Estimates, from a fitted model

Table. ML-estimated E_g [eV].
HfS1.25Se0.75 is 1.65
Pb0.65Sn0.35O is 1.30
RbAl5S8 is 3.76
Na0.73Li0.27BS2 is 3.30
Rb2SnI0.44Br5.56 (space group Fm-3m) is 2.36
In0.92Ga0.08P is 1.46
Rb2BeCl4 is 7.57
K3Sb0.92As0.08 is 1.03
CeCd3As3 is 0.39
Sr2ZnS5 is 2.73
Cu2HgGeS1.6Se2.4 is 1.02
Se2Si0.99As0.01 is 1.78
ZrTe0.95RuSe0.05 is 1.18
SrCu2Sn0.4Ge0.6Te4 (space group P31) is 0.78
In0.6Ga1.4Ag2Se3S (space group C2) is 1.81
Cd0.45Zn0.3In2.1Ag0.2Te4 is 0.95
Li3Ni0.8Au0.2S2 is 1.37
Cs2KScI6 is 2.99
FeCuPSe4 is 1.38
Gd1.51Sc0.49O3 is 5.62
Er2Se4O11 (space group C2/c) is 4.48
Mg0.04Cd0.96Se is 1.87
Cu4NiSn2S7 is 1.15
Sr2FeTiSi2O9F is 2.62
K2S8Si3Zn (space group P21/c) is 4.09
GaSnAgSe4 is 1.57
Eu2B2Se5 is 1.86
Cu0.7Ni0.3I2 is 1.09
Ba2YbNb0.3Sb0.7O6 (space group P21/c) is 3.68
K2TePbO6 is 2.28
AgIn0.1Al0.9S2 is 3.11
Rb2BaHgTe4 is 1.18